crystal & space group & functional & electron mass (in the ab plane) [m_e] \\
\hline
In4CdMg3Te8S2 & P-3m1 & ML-r²SCAN+rVV10 & 0.156 \\